* CaFrH₂F (space group P4/mmm): ML-r²SCAN estimated Eg^dir 3.4 eV
* Ga₂Zn₂S₅ (space group P2/m): ML-r²SCAN estimated Eg^dir 1.7 eV
* CrSiO₄H (space group Pmc2₁): ML-r²SCAN+U estimated Eg^dir 3.3 eV
* TlLuGa2N4 (space group I-42m): ML-HSE estimated Eg^dir 1.5 eV